Values estimated by a neural network for real and hypothetical materials (not simulated directly).

ML-DFT-r2SCAN run on AgGe4As3 in P-43m finished: absorption of a small sphere in water (700 to 1350 nm) = 4.2 μm²/μm³
ML-DFT-r2SCAN run on Yb2SbTe3O12 in R-3m finished: absorption of a small sphere in water (700 to 1350 nm) = 5.2 μm²/μm³
ML-DFT-r2SCAN run on FeCu4Ni3Au8 in R-3m finished: absorption of a small sphere in water (700 to 1350 nm) = 4.0 μm²/μm³
ML-DFT-r2SCAN run on La2YMgNi8P8 in Im-3m finished: absorption of a small sphere in water (700 to 1350 nm) = 8.0 μm²/μm³
ML-DFT-r2SCAN run on Pd4Al5 in Cmmm finished: absorption of a small sphere in water (700 to 1350 nm) = 4.2 μm²/μm³
ML-DFT-r2SCAN run on ZnMn2RhO6 in Cmmm finished: absorption of a small sphere in water (700 to 1350 nm) = 9 μm²/μm³
ML-DFT-r2SCAN run on Mg5Pt6Au in Immm finished: absorption of a small sphere in water (700 to 1350 nm) = 5.2 μm²/μm³
ML-DFT-r2SCAN run on HfPt4Zn2 in R-3m finished: absorption of a small sphere in water (700 to 1350 nm) = 4.9 μm²/μm³